Estimated by a model fitted to DFT

BeS (111)B covered by RbLuS2 (0001) / ML-predicted r2SCAN+rVV10 / work of separation 0.28 J/m2
Sm (0001) covered by PdCoO2 (01-15) / ML-predicted r2SCAN+rVV10 / work of separation 4.6 J/m2
Sc2Si2O7 (010) covered by BAs (110) / ML-predicted r2SCAN+rVV10 / work of separation 0.45 J/m2
Ni3C (10-14) covered by cubic TaN (100) / ML-predicted r2SCAN+rVV10 / work of separation 3.55 J/m2
P-6m2 MoP(10-11) on Pm-3m TiRe(110) / ML-predicted r2SCAN+rVV10 / work of separation 5.03 J/m2
InGaP2 (100) [zincblende (110)] covered by NbSe3 (001) / ML-predicted r2SCAN+rVV10 (remark: this method failed a lab check: work of separation) / work of separation 0.51 J/m2
CsPbCl3 (100) covered by TaSi2 (0001) / ML-predicted r2SCAN+rVV10 (remark: this method failed a lab check: work of separation) / work of separation 1.11 J/m2
RbN3 (001) covered by tetragonal BaTiO3 (100) / ML-predicted r2SCAN+rVV10 / work of separation 0.67 J/m2